Surrogate-model predictions

tetragonal Zr9S2(001)/tetragonal molybdenum disilicide (001) / surrogate r2SCAN+rVV10 / separation work: 4.12 J m⁻²